## Ca2Mg7 (R-3m)
ML-r²SCAN results
rms Fermi velocity: 5.98 ×10⁵ m/s

## LuMg(100) [Pm-3m]/InGaAs2(001) [P-4m2] [zincblende (100)] Schottky contact
ML-r2SCAN+rVV10 with HSE06 band edges results
remark: this method failed a lab check
hole barrier: 0.52 eV

## SrAg10Zn2 (Fmmm)
ML-r²SCAN results
reflectance (550 nm): 84.0 %

## Li8TaTi4As8N (P-4m2)
ML-r²SCAN results
volume: 17.3 Å³ per atom

## BaSr2S3 (P-3m1)
ML-r2SCAN+rVV10 results
highest longitudinal phonon frequency at gamma: 286 cm-1

## Rb2Pd3S4 (Fmmm)
ML-r2SCAN+rVV10 and r2SCAN results
strongest infrared line: 287 cm-1

## Cs2MnZrNb2O6F6 (C2/m)
ML-r2SCAN+U results
hole density of states mass: 13.3 m_e

## sodium tripolyphosphate (Na5P3O10) (C2/c)
ML-r²SCAN results
electron Frohlich coupling: 3.53

## CaAgScS3 (P21/m)
ML-r²SCAN results
total infrared intensity: 3475 km/mol

## Ca3Ac2Hf2O10 (Pnnm)
ML-r²SCAN results
predicted least direct gap with spin-orbit coupling: 4.42 eV

## amorphous W61B28Zr11
ML-r²SCAN results
remark: a learned potential made the glass
mean coordination: 11.8

## Sr3Hf2Ag12Sn7 (I4/mmm)
ML-r²SCAN results
sunlight absorbed by an opaque piece: 43.7 %

## ScNbTeFe (F-43m)
ML-r²SCAN results
Curie Weiss temperature: 203 K

## Rb3SrNp2O9 (P3m1), at 300 K
ML-r2SCAN+U results
heat capacity weighted anharmonic linewidth percent of frequency: 3.81

## Eu3Mn2NbAl3 (P-4m2)
ML-r²SCAN results
unscreened plasma energy of free electrons: 1.87 eV

## BaSrThGe2 (C2)
ML-r²SCAN results
permittivity at 633 nm (ε1): 8.3